Surrogate-model predictions

cubic gallium arsenide, copper–potassium complex (Cu<sub>Ga</sub>–K<sub>i</sub>) by ML-HSE06 → E<sub>b</sub> for Fermi level at the conduction band minimum (positive means attraction) 0.85 eV
bixbyite indium oxide, gallium–tellurium complex (Ga<sub>In</sub>–Te<sub>O</sub>) by estimated HSE06 → E<sub>b</sub> for neutral pair from neutral constituents (positive means attraction) 0.71 eV
low quartz (silica), lithium–copper complex (Li<sub>Si</sub>–Cu<sub>i</sub>) by ML-predicted HSE06 → E<sub>b</sub> for Fermi level at the valence band maximum (positive means attraction) 0.65 eV
wurtzite gallium nitride, beryllium–fluorine complex (Be<sub>i</sub>–F<sub>i</sub>) by surrogate HSE06 → E<sub>b</sub> for (Be<sub>i</sub>–F<sub>i</sub>)<sup>+1</sup> from Be<sub>i</sub><sup>+2</sup> + F<sub>i</sub><sup>-1</sup> (positive means attraction) 1.62 eV